Machine-learning estimates, not calculations

ML-estimated HSE06 predicts that the Ti_Hf-H_i pair in HfO2 (Pca21) has a binding energy (positive if they attract) (between neutral defects) of 2.26 eV.

estimated HSE06 gives I replacing an O atom next to Zr on the Ga site in β-Ga2O3 a binding energy (positive if they attract) (I_O(+2) + Zr_Ga(+1) → I_O–Zr_Ga(+3)) of -0.87 eV.

ML-predicted HSE06 gives Pt on the Ge sublattice adjacent to Si occupying one Ge site in diamond-cubic Ge an energy gain upon Pt_Ge(-1) + Si_Ge(0) → Pt_Ge–Si_Ge(-1) of 0 eV.

ML-estimated HSE06 gives Be substituting for In paired with the Ga_In substitutional defect at nearest-neighbour distance in bixbyite In2O3 (remark: shallow levels aren't counted) a 0/-1 level, VBM-referenced of 1.27 eV.